- ScIn2AlO6 (space group R3): ML-r2SCAN (remark: without LO-TO splitting) maximum zone-center phonon frequency (no LO-TO splitting) 667 cm⁻¹